Calculated results with some random noise added

crystal, system, theory, result
β-Si3N4, complex of one Al atom in place of a host Si atom and Ti on the Si sublattice at nearest-neighbour separation, approximate HSE06, binding energy (positive if they attract) (Al_Si(-1) + Ti_Si(0) → Al_Si–Ti_Si(-1)) -0.25 eV
AlAs, "P_int, q = +1, zinc-blende", approximate r2SCAN, rate-limiting migration barrier (in all three dimensions) 0.7 eV